ML estimates for real and hypothetical materials:

Calculations on amorphous Ga30Ge21Te49 with ML-r2SCAN with HSE06's shift (remark: a learned potential made the glass; this method failed a lab check) yield an estimated Tauc-plot optical bandgap of 0.78 eV.

Calculations on Ag(111) on Ga2O3(100) (β-gallia structure) with ML-r2SCAN+rVV10 with HSE06 band edges yield a barrier height Φ_Bn of 0.50 eV.

Calculations on the (310) surface of CrCo4Ga (C2/m) with ML-DFT (r2SCAN) yield a WF of 4.70 eV.

Calculations on amorphous Zr0.48Si0.27La0.25O1.875 with ML-r2SCAN+rVV10 (remark: a learned potential made the glass) yield a mass density (ρ) of 4.95 g/cm³.

Calculations on the crystalline W3Al/Al2O3 interface with ML-DFT (r2SCAN) (remark: a learned potential made the glass; this method failed a lab check) yield an EWF of 4.21 eV.

Calculations on La2Rh3C2 (No. 1) with ML-DFT (r2SCAN) yield an intrinsic resistivity at 300 K of 72 μΩ·cm.

With ML-r2SCAN and r2SCAN+rVV10, we obtain for TlAu3S2 (P-3m1) a static ε_r of 13.8.

Calculations on Zn migration by the vacancy mechanism in Ca2ZnSi3 (Immm) (path: the easiest) with ML-r2SCAN on a learned potential's paths yield an E_mig of 0.95 eV.